Estimates, from a fitted model

# ML-estimated a lattice parameter [Å]
rhombohedral Sb₃.₁Sr₀.₉ [R-3m] is 7.80
cubic Ga₀.₈₄Sn₀.₁₆Pd [P2₁3] is 6.50
rhombohedral lithium ytterbium sulfide [R-3m] is 3.898
cubic Sc₀.₈₈Ge₀.₁₂Br₀.₈₇O₀.₁₃ [Fm-3m] is 11.49
cubic Mg₀.₂₉Ni₀.₇₁O [Fm-3m] is 4.681
cubic ReH₈Cl₆N₂ [Fm-3m] is 9.41
GeSc2 [P63/mmc] is 4.828
tetragonal CaFe₄Sn₈ [I4/mmm] is 7.54
cubic Rh₀.₇₂Os₀.₂₈ [Fm-3m] is 3.515
tetragonal Ca₂ZnAs₂ [I4/mmm] is 5.831
hexagonal BaZnGe₀.₉₆Si₀.₀₄ [P6₃/mmc] is 4.463
CaPdSb [F-43m] is 6.32
Cu0.59CdGa2.41S4 [F-43m] is 6.94
cubic Sc₀.₁₄Nb₀.₈₆N [Fm-3m] is 5.832
hexagonal ErMgIn [P-62m] is 7.63
rhombohedral Mn₀.₁₄Pb₀.₆₇Sb₀.₂₂Bi₁.₉₈Te₄ [R-3m] is 4.346
tetragonal BaBeH₄O₄ [I4₁/acd] is 8.22
tetragonal InCo₅I₂ [I4/mmm] is 4.067
tetragonal La₂NiS₄ [P4₂/ncm] is 7.16
rhombohedral Eu₀.₅Sr₀.₅Fe₀.₂Ni₀.₈O₃ [R-3c] is 5.307
tetragonal BaGaGeF [P4/nmm] is 4.313
tetragonal Ba₂ZnSn₂O₇ [P-42₁m] is 8.17
rhombohedral K₂Ni(SO₃)₂ [R-3m] is 5.823
hexagonal Al₉Cu₂Eu [P6/mmm] is 7.60
hexagonal CeGaSn [P6₃mc] is 4.481
cubic Co₀.₅₃Ru₀.₄₇Si [P2₁3] is 4.995
cubic Yb₀.₉₄V₃.₆Nb₀.₄P₁₂.₀₇ [Im-3] is 9.23
tetragonal BeSnAs₂ [I-42d] is 5.606
tetragonal K₄Sb₆O₂Cr₃ [P-4] is 6.196
rhombohedral MgMnF₆ [R-3] is 5.087
tetragonal LaIrAs₅ [P4/mmm] is 6.91
rhombohedral TlYTe₂ [R-3m] is 4.388